| formula | theory | remark | n-type Schottky barrier [eV] |
|---|---|---|---|
| monolayer BiOI on MoSi2(110) | ML-r2SCAN+rVV10 with HSE06 band edges | this method failed a lab check | -0.61 |
| NiSi2(110)/ML SnSe2 junction | ML-r2SCAN+rVV10 with HSE06 band edges | this method failed a lab check | 0.12 |
| Bi(0001)/ML phosphorene junction | ML-r2SCAN+rVV10 with HSE06 band edges | this method failed a lab check | 0.48 |
| monolayer PtS2 on ZrSiSe | ML-r2SCAN+rVV10 with HSE06 band edges | this method failed a lab check | 0.79 |